crystal, symmetry, theory, compression modulus [GPa]
MnHg2Cl4, "Pbam, #55", ML-r²SCAN+U, 22.2